Estimated by a model fitted to DFT

cubic Pt(111)/hexagonal PdTe(0001) / ML-predicted r2SCAN+rVV10 / work per unit area to separate the interface into two free surfaces 2.77 J m-2
cubic Al(110)/orthorhombic BaMgF4(010) / ML-predicted r2SCAN+rVV10 (remark: this method failed a lab check: work of separation) / work per unit area to separate the interface into two free surfaces 0.45 J m-2
P4/nmm NdOBr(001) on P-43m Cu3NbSe4(100) / ML-predicted r2SCAN+rVV10 / work per unit area to separate the interface into two free surfaces 0.48 J m-2
Pm-3m TaIr3(111) on Cmc21 Zn2PN3(100) / ML-predicted r2SCAN+rVV10 (remark: this method failed a lab check: work of separation) / work per unit area to separate the interface into two free surfaces 2.22 J m-2
orthorhombic Cu3Sn(100)/cubic RbF(100) / ML-predicted r2SCAN+rVV10 (remark: this method failed a lab check: work of separation) / work per unit area to separate the interface into two free surfaces 0.31 J m-2
Ce(111) on CuAl2-type Mo2B(101) / ML-predicted r2SCAN+rVV10 (remark: this method has passed no lab check, and failed one on pairs that react) / reversible work per unit area to separate the interface into two free surfaces 3.73 J m-2
cubic LaSn3(110)/monoclinic SrGa4O7(001) / ML-predicted r2SCAN+rVV10 (remark: this method failed a lab check: work of separation) / work per unit area to separate the interface into two free surfaces 1.76 J m-2
tetragonal V3B2(110)/tetragonal Ta2Si(211) / ML-predicted r2SCAN+rVV10 / work per unit area to separate the interface into two free surfaces 4.79 J m-2
cubic Y2C3(100)/cubic SrZrO3(100) / ML-predicted r2SCAN+rVV10 (remark: this method failed a lab check: work of separation) / work per unit area to separate the interface into two free surfaces 1.8 J m-2
P-6m2 WN(0001) on Pm-3m LaB6(111) / ML-predicted r2SCAN+rVV10 / work per unit area to separate the interface into two free surfaces 5.07 J m-2
hexagonal Ti2AlC(0001)/hexagonal PbI2(0001) [4H polytype] / ML-predicted r2SCAN+rVV10 (remark: this method failed a lab check: work of separation) / work per unit area to separate the interface into two free surfaces 1.37 J m-2
hexagonal Hf(10-10)/tetragonal WB(001) / ML-predicted r2SCAN+rVV10 / work per unit area to separate the interface into two free surfaces 4.93 J m-2
tetragonal Hf2Si(101)/cubic Rh(110) / ML-predicted r2SCAN+rVV10 / work per unit area to separate the interface into two free surfaces 5.33 J m-2
tetragonal W2B(101)/hexagonal Hf(0001) / ML-predicted r2SCAN+rVV10 / work per unit area to separate the interface into two free surfaces 5.36 J m-2
Pnma SrZrO3(001) on Pnma YScO3(001) / ML-predicted r2SCAN+rVV10 / work per unit area to separate the interface into two free surfaces 3.34 J m-2
cubic SrHg(100)/tetragonal BaSrTi2O6(110) [perovskite (100)] / ML-predicted r2SCAN+rVV10 (remark: this method failed a lab check: work of separation) / work per unit area to separate the interface into two free surfaces 2.75 J m-2
cubic Fe(111)/cubic LaMg2(111) / ML-predicted r2SCAN+rVV10 / work per unit area to separate the interface into two free surfaces 2.85 J m-2
cubic SnTe(111)/hexagonal WSe2(0001) / ML-predicted r2SCAN+rVV10 / work per unit area to separate the interface into two free surfaces 0.27 J m-2
hexagonal Os(0001)/monoclinic Nb2Se(100) / ML-predicted r2SCAN+rVV10 / work per unit area to separate the interface into two free surfaces 3.27 J m-2
Pm-3m BaSnO3(100) on Pm-3m KMgH3(110) / ML-predicted r2SCAN+rVV10 / work per unit area to separate the interface into two free surfaces 1.27 J m-2
tetragonal TaBO4(110)/monoclinic ZrO2(110) / ML-predicted r2SCAN+rVV10 / work per unit area to separate the interface into two free surfaces 1.5 J m-2
cubic ScPt3(111)/rhombohedral NaBiO3(0001) / ML-predicted r2SCAN+rVV10 (remark: this method failed a lab check: work of separation) / work per unit area to separate the interface into two free surfaces 3.54 J m-2
hexagonal V2GaC(10-10)/hexagonal WSe2(0001) / ML-predicted r2SCAN+rVV10 (remark: this method failed a lab check: work of separation) / work per unit area to separate the interface into two free surfaces 0.44 J m-2
Al(001) on Al2SiO5(001) (andalusite structure) / ML-predicted r2SCAN+rVV10 (remark: this method failed a lab check: a work of adhesion's change between two substrates) / reversible work per unit area to separate the interface into two free surfaces 0.84 J m-2